Compound, Symmetry, Method, Result
BaGeCoF6, C2, ML-r2SCAN+U and HSE06, hydrostatic piezoelectric strain coefficient (magnitude) 4.04 pC/N
Ga1 Ni6 Sc1, Fmmm, ML-r²SCAN, transport spin polarization 20 %